Machine-learning estimates, not calculations

At the ML-predicted r2SCAN+rVV10 level, the Sb2Te(0001)/Li3N(11-20) interface (remark: this method failed a lab check: work of separation) shows a work of separation of 0.67 J/m2.
According to ML-predicted r2SCAN+rVV10, P63/mmc Zn(10-10) on R-3c GaF3(01-12) (remark: this method failed a lab check: work of separation) has a work of separation of 0.57 J/m2.
At the ML-predicted r2SCAN+rVV10 level, Li(110)/anti-CdI2-structured Nb2C(0001) (remark: this method has passed no lab check, and failed one on pairs that react) shows a work of separation of 2.29 J/m2.
According to ML-predicted r2SCAN+rVV10, the Mo3B2(100)/GaAs(110) interface (remark: this method failed a lab check: work of separation) has a work of separation of 2.37 J/m2.
At the ML-predicted r2SCAN+rVV10 level, the V2C(110)/Rb2PbCl6(110) interface (remark: this method failed a lab check: work of separation) shows a work of separation of 2.29 J/m2.
According to ML-predicted r2SCAN+rVV10, Pm-3m Fe4N(100) on P4/nmm SmSF(001) (remark: this method failed a lab check: work of separation) has a work of separation of 2.37 J/m2.
At the ML-predicted r2SCAN+rVV10 level, the NbRh3(110)/CuGaS2(101) interface (remark: this method failed a lab check: work of separation) shows a work of separation of 2.43 J/m2.
At the ML-predicted r2SCAN+rVV10 level, the Lu(10-11)/BeSe(110) interface (remark: this method failed a lab check: work of separation) shows a work of separation of 1.44 J/m2.